## Cr (110)–1L BiOBr interface
ML-r2SCAN+rVV10 results
unrelaxed W_sep: 0.90 J/m^2

## cubic ScAl₃ (110) deposited on cubic SrTe (100)
ML-r2SCAN+rVV10 with HSE06 band edges results
remark: this method failed a lab check
n-SBH: 0.49 eV